Machine-learning estimates, not calculations

HfO2 (Pca21), +1 state of P atom at an interstitial site, polar orthorhombic; estimated HSE06; migration enthalpy: 1.19 eV
beta-Ga2O3 (C2/m), nearest-neighbor pair of a Na atom at an interstitial site and substitutional Na on the Ga sublattice; ML-estimated HSE06; binding energy (attraction positive) for Na_Ga(-2) + Na_i(+1) → Na_Ga–Na_i(-1): 1.33 eV